Output of a DFT surrogate (not calculations):

With ML-r2SCAN, we obtain for the (1 0 0) BiAg₂Na₄P surface [Amm2] (from the bulk band edges) a valence band maximum below the vacuum level of 2.8 eV.